- Mn2GeO4 (space group Imma): ML-r2SCAN+U bulk modulus of elasticity 159 GPa
- Zr3Sc3Zn4Sn2 (space group P4/nmm, No. 129): ML-r2SCAN meta-GGA bulk modulus of elasticity 93 GPa
- Sr6Hf4NiRh12 (space group P4/mmm): ML-r2SCAN meta-GGA bulk modulus of elasticity 103 GPa
- Ta2Ir3Si (space group R-3m, No. 166): ML-r2SCAN meta-GGA bulk modulus of elasticity 296 GPa
- TiCo3Zn2 (space group Cmmm, No. 65): ML-r2SCAN meta-GGA bulk modulus of elasticity 146 GPa
- Li5GeAs3 (space group C2/c, No. 15): ML-r2SCAN meta-GGA bulk modulus of elasticity 38 GPa
- Ba2PdMoTe4 (space group P-1, No. 2): ML-r2SCAN meta-GGA bulk modulus of elasticity 34 GPa
- ZrCr4Sn8 (space group I4/mmm, No. 139): ML-r2SCAN meta-GGA bulk modulus of elasticity 64 GPa
- HfTi5Sb (space group P4/mmm, No. 123): ML-r2SCAN meta-GGA bulk modulus of elasticity 106 GPa
- La2Ir3Mn (space group Pmm2, No. 25): ML-r2SCAN meta-GGA bulk modulus of elasticity 126 GPa
- Ba2Ti4O9F2 (space group P-1, No. 2): ML-r2SCAN meta-GGA bulk modulus of elasticity 110 GPa
- ThTi9PtN9 (space group I4/mcm, No. 140): ML-r2SCAN meta-GGA bulk modulus of elasticity 254 GPa
- Zr5RhSn2 (space group I4/mcm, No. 140): ML-r2SCAN meta-GGA bulk modulus of elasticity 114 GPa
- MgZnIn (space group P63mc, No. 186): ML-r2SCAN meta-GGA bulk modulus of elasticity 51 GPa
- NaSc4S5 (space group Immm): ML-r2SCAN meta-GGA bulk modulus of elasticity 87 GPa
- Pd3Cu4Au4 (space group Imm2, No. 44): ML-r2SCAN meta-GGA bulk modulus of elasticity 164 GPa